Surrogate-model predictions:

With ML-r²SCAN+rVV10, we obtain for Cs2Sn2Se5 [No. 15] an energy of the next conduction band above the lowest one of 0.2 eV.